Estimates, from a fitted model

# ML-estimated energy gap [electron-volts]; ML-estimated modulus of rigidity [gigapascals]; ML-estimated atomic volume Ω [Å³]; ML-estimated thermal conductivity [W/(m K)]; ML-estimated elastic modulus E [GPa]
RbSbO2 is 2.96 13.4 21 1.55 34.6
LiSnN is 1.47 37.8 14.6 6.2 91
ZnAgPS3 is 2.65 20.5 20 0.86 55
Ca1.6Sr0.4ZnN2 is 1.83 46.1 16.7 3.49 115
Ti0.995Pr0.005O2 is 3.18 102 10.7 7.0 269
Al0.07Sb1.93O3 is 3.31 23.6 16.5 1.76 54
Rb2Ta4O11 is 3.91 64 14.8 2.25 169
CsCdCO3F is 4.98 22.5 16.0 1.45 60
ZnCd3(SCl2)2 is 3.27 13.8 24 1.00 37.0
K2Zn(SiS3)2 is 3.81 13.4 24 1.23 34.6
Lu6Mg3Ga4S18 is 2.97 28.9 22 2.09 76
La2MgPtO6 is 2.42 70 12.5 3.55 179
YBi2Cl0.6H0.4O4 is 2.80 32.9 15.7 1.00 84
BaSr0.8Cd0.2MgAs2 is 1.38 27.1 29 1.06 67
Ce0.2Ti0.8O2 is 2.89 75 11.2 3.24 199
NaDyP2S6 is 2.69 17.0 22 1.04 42.5
Sr4Ti2PtO10 is 2.32 64 13.0 1.74 167
Ba2C(OCl)2 is 5.03 15.1 22 1.54 38.5
cadmium nitride is 0.41 41.5 15.5 6.5 106
cubic CaCe2Se4 (I-43d, cubic) is 1.82 30.1 26 1.19 77
K3P3(AlO6)2 is 7.23 41.8 13.0 2.54 100
Mn0.9Fe0.1CO2 is 3.50 26.9 12.7 3.56 69
CdSe0.24S0.76 is 2.21 17.4 26 6.0 47.6
Ca5Hf2N6 is 2.04 63 15.8 3.66 158